Machine-learning estimates, not calculations

estimated r2SCAN+rVV10 gives Fd-3m NdMg2(111) on 4H SiC(0001)B (remark: this method failed a lab check: work of separation) a work of separation W_sep of 4.02 J/m².